These calculated values have been blurred a little, so none is exact.

For zinc sitting on aluminum or gallium sites where the AlN layer meets the underlying GaN(0001) (2.85×10¹⁴ per cm²), the segregation energy (from the interior of AlN) at the approximate HSE06 level of theory is about -0.23 eV.
In this work, the segregation energy (from the interior of Ge) for carbon substituted for germanium or silicon at the interface of Ge grown on Si(111) (1.95×10¹⁴ per cm²) at the approximate HSE06 level is about -0.17 eV.
The approximate r2SCAN segregation energy (from the interior of Si0.5Ge0.5) for Sb in place of Ge or Si at the interface of Si0.5Ge0.5 on Si(001) (1.69×10¹⁴ per cm²) (remark: the alloy is an ordered stand-in) is about -0.02 eV.
The approximate HSE06 number for the segregation energy (from the interior of Ge) of the GaAs/Ge(110) heterojunction with P replacing an interfacial Ge atom (1.46×10¹⁴ per cm²) is -0.1 eV.
Q: What is the approximate r2SCAN segregation energy (from the interior of Ge) for the GaAs/Ge(110) heterojunction with Si replacing an interfacial Ge atom (0.73×10¹⁴ per cm²)? A: 0.0 eV.
Using approximate r2SCAN, we find that the segregation energy (from the interior of In0.5Al0.5As) for interstitial Cu at the In<sub>0.5</sub>Al<sub>0.5</sub>As/InP(001) interface (1.43×10¹⁴ per cm²) is 0.0 eV.
The value we adopt for the approximate r2SCAN segregation energy (from the interior of AlAs) of N replacing As at the interface between AlAs and the GaAs(001) substrate (1.56×10¹⁴ per cm²) is 0.0 eV.
Question: For Sb_Ge or Sb_Si at the Ge/Si<sub>0.25</sub>Ge<sub>0.75</sub>(001) heterointerface (0.79×10¹⁴ per cm²) (remark: the alloy is an ordered stand-in), what is the segregation energy (from the interior of Ge) in approximate r2SCAN? Answer: about -0.03 eV.
Entry for C replacing As at the interface between Al<sub>0.5</sub>Ga<sub>0.5</sub>As and the GaAs(001) substrate (1.56×10¹⁴ per cm²): approximate r2SCAN segregation energy (from the interior of Al0.5Ga0.5As) = about -0.11 eV.
The approximate r2SCAN result for the segregation energy (from the interior of GaN) of O in place of N at the interface of Al0.25Ga0.75N on GaN(0001) (2.85×10¹⁴ per cm²) is 0.05 eV.
Result for B in place of Ge or Si at the interface of Si0.75Ge0.25 on Si(110) (1.19×10¹⁴ per cm²) (remark: the alloy is an ordered stand-in), approximate r2SCAN level, segregation energy (from the interior of Si0.75Ge0.25): 0.1 eV.
The approximate r2SCAN prediction for the segregation energy (from the interior of In0.5Ga0.5P) of interstitial F at the In<sub>0.5</sub>Ga<sub>0.5</sub>P/GaAs(001) interface (1.56×10¹⁴ per cm²) is -0.2 eV.
Approximate r2SCAN predicts the segregation energy (from the interior of In0.5Ga0.5P) for germanium sitting on gallium or indium sites where the In<sub>0.5</sub>Ga<sub>0.5</sub>P layer meets the underlying GaAs(001) (0.78×10¹⁴ per cm²) to be about -0.15 eV.
For sulfur sitting on arsenic or phosphorus sites where the In<sub>0.5</sub>Ga<sub>0.5</sub>P layer meets the underlying GaAs(001) (0.78×10¹⁴ per cm²), we find the approximate r2SCAN segregation energy (from the interior of GaAs) to be about -0.22 eV.
Result for Si<sub>0.5</sub>Ge<sub>0.5</sub> on (111) Si with P substitution for either Ge or Si at the interface (0.65×10¹⁴ per cm²) (remark: the alloy is an ordered stand-in), approximate r2SCAN level, segregation energy (from the interior of Si): about 0.0 eV.
With exchange and correlation described by approximate r2SCAN, the segregation energy (from the interior of Si) for Si<sub>0.5</sub>Ge<sub>0.5</sub> on (001) Si with Bi substitution for either Ge or Si at the interface (0.84×10¹⁴ per cm²) (remark: the alloy is an ordered stand-in) is -0.1 eV.
When N_Ge or N_Si at the Ge/Si<sub>0.25</sub>Ge<sub>0.75</sub>(001) heterointerface (0.79×10¹⁴ per cm²) (remark: another sort of site lies lower; the alloy is an ordered stand-in) is treated with approximate r2SCAN, the segregation energy (from the interior of Si0.25Ge0.75) is 0.02 eV.
